| crystal | space group | method | r2SCAN band gap with spin-orbit coupling [eV] |
|---|---|---|---|
| Mg₃Se₂Te | I4 | ML-r²SCAN+SOC | 2.71 |
| Br₆CsK₂La | R3 | ML-r²SCAN+SOC | 4.46 |
| LiSr2SiO4F | P21/m | ML-r²SCAN+SOC | 5.63 |
| NO₃PaSr₂ | Immm | ML-r²SCAN+SOC | 2.01 |